# Estimates from a network trained on simulations (not first-principles results)

1. Al0.6875Ga0.3125As0.3125Sb0.6875/InAlSb (In content 25%) interface, (001) orientation, at the in-plane lattice constant of GaSb: ML-HSE06+SOC (remark: this method failed a lab check) hole barrier from the first layer into the second -0.1 eV
2. a-Pb-Ba-Nb-O (cation ratio Pb:Ba:Nb = 40:35:25): ML-r²SCAN+rVV10 (remark: a learned potential made the glass) Young's modulus 34 GPa
3. LaLuO3/Ba0.5Sr0.5HfO3 interface, (001) orientation, at the in-plane lattice constant of LaLuO3: an ML model of a dielectric-dependent hybrid+SOC (remark: this method failed a lab check) hole barrier from the first layer into the second 0.7 eV
4. Cd2SeTe(110) contacted by Nb3Ir: ML-r²SCAN interface energy 1.1 J/m²
5. Ba3Mg13V5Sb9 [I4/m, no. 87], Va_V migration, path: the easiest: ML-r²SCAN on a learned potential's paths migration barrier 1.9 eV
6. Lu2Si2O7 [C2/m], Lu migration by the vacancy mechanism, charge: 3, path: the easiest: ML-r²SCAN on a learned potential's paths migration barrier 1.5 eV
7. amorphous titanium-silicon (28 at.% Ti and 72 at.% Si): ML-r²SCAN+rVV10 (remark: a learned potential made the glass) density 4.3 g/cm³
8. ZrAsS4I [P-1, no. 2]: ML-r²SCAN+rVV10 formation energy -0.8 eV/atom
9. CaZnB6O8(OH)6·3H2O [P2/c, no. 13]: ML-r²SCAN shear modulus 27 GPa
10. Nb2Mn4Zn3C3 [C2/c]: ML-r²SCAN mean linear thermal expansion at 300 K 10 ppm/K
11. Ti3Ni4Ga [P4/mmm, no. 123]: ML-r²SCAN plasma frequency 3.8 eV
12. amorphous Hf47Zr35K18 oxide: ML-r²SCAN+rVV10 (remark: a learned potential made the glass) formation energy -3.6 eV/atom